Machine-learning estimates, not calculations

Compound & Case & Method & Migration barrier [eV] \\
\hline
3C-CSi & chromium diffusing interstitially, charge state +2 & ML-estimated DFT-HSE06 & 3.36 \\